Machine-learning estimates, not calculations

| Crystal | Space group | Case | Functional | Remark | Result |
|---|---|---|---|---|---|
| alpha-Al2O3 | R-3c | Mn on Al's site next to Ti on Al's site | ML-DFT-HSE06 | shallow levels aren't counted | (+3/+2) CTL above the VBM 0.29 eV |
| m-ZrO2 | - | Ta at the Zr position paired with interstitial vanadium | surrogate DFT-HSE06 | - | binding energy of the complex for (Ta_Zr–vanadium_i)⁻¹ from Ta_Zr⁰ + vanadium_i⁻¹ (positive = bound) 0.58 eV |
| wurtzite BeO | - | Li_Be–Na_Be pair | surrogate DFT-HSE06 | shallow levels aren't counted | (+1/0) CTL above the VBM 0.46 eV |
| diamond-cubic C | Fd-3m | migration of the Ru interstitial, doubly positive | surrogate DFT-r2SCAN | - | migration barrier 3.22 eV |
| diamond-cubic Ge | Fd-3m | B on Ge's site next to interstitial Cr | surrogate DFT-HSE06 | - | binding energy of the complex for (B_Ge–Cr_i)⁰ from B_Ge⁻¹ + Cr_i⁺¹ (positive = bound) 0.44 eV |
| 3C-SiC | - | As_C–V_Si pair | ML-DFT-HSE06 | - | binding energy of the complex for (As_C–V_Si)⁺¹ from As_C⁺¹ + V_Si⁰ (positive = bound) 2.17 eV |
| beta-Ga2O3 | - | V_Ga–F_i pair | surrogate DFT-HSE06 | - | binding energy of the complex for (V_Ga–F_i)⁻⁴ from V_Ga⁻³ + F_i⁻¹ (positive = bound) -0.46 eV |
| Si | - | Ag_Si–Pt_Si pair | ML-estimated DFT-HSE06 | - | binding energy of the complex for neutral pair from neutral constituents (positive = bound) 1.54 eV |
| GaN | - | Sc_Ga–N_i pair | ML-DFT-HSE06 | shallow levels aren't counted | (0/-1) CTL above the VBM 2.44 eV |
| ZnO | - | migration of the F interstitial, singly positive | ML-DFT-HSE06 | - | migration barrier 1.69 eV |
| AlAs | - | migration of the Sn interstitial, net charge +4 | estimated DFT-HSE06 | - | migration barrier 2.24 eV |
| ordered Hf0.5Zr0.5O2 | Pc | Al_Hf–Re_Hf pair, modeled as an ordered alloy | surrogate DFT-HSE06 | shallow levels aren't counted | (-1/-2) CTL below the CBM 0.89 eV |